# Approximate values from a learned model for materials that may not exist (not calculations)

compound; symmetry; case; functional; remark; result
cubic Be4 N12 P6 S1; I-43m, no. 217; one nitrogen and one sulfur atom with their lattice sites swapped, charge: 0; ML-DFT (r2SCAN); -; site-exchange energy for two neighboring atoms 5.09 eV
monoclinic Cd1 Cu2 Ge1 Se3 Te1; Cm, no. 8; Co_Cd defect, at the chemical potential limit most favorable to the defect; ML-r2SCAN+rVV10 with HSE06 band edges; further charges may be stable; E_form (EF at midgap) 0.55 eV
VSi2 on CdSe(0001); -; -; ML-DFT (r2SCAN); -; specific interfacial energy 1.48 J m-2
Pd(100)/Sb2Te3 monolayer; -; -; ML-r2SCAN+rVV10 with HSE06 band edges; this method failed a lab check; φBn 0.03 eV
HfTe2(0001)/Ga2AsP(100) [zincblende (110)] Schottky contact; -; -; ML-r2SCAN+rVV10 with HSE06 band edges; this method failed a lab check; φBn 1.37 eV
Al28.9Te12.4O39.9N18.8 glass; -; -; ML-r2SCAN+rVV10; a learned potential made the glass; Young's modulus E 123 GPa
silicon-selenium-sulfur glass (13 at.% Si, 74 at.% Se and 13 at.% S); -; -; ML-hybrid DFT (HSE06); a learned potential made the glass; estimated Eg excluding tail states 2.47 eV
CdGaPS; R3m; Mg on Ga's site, in the growth that favours it most; ML-r2SCAN with HSE06 band edges; further charges may be stable; E_form (EF at midgap) 0.93 eV